Rough figures, taken from calculations and perturbed at random

Compound	Case	Functional	Energy barrier for diffusion (excluding formation) (in all three dimensions) [eV]
zinc-blende AlAs	Sn(i), q = +2	approximate HSE06	0.67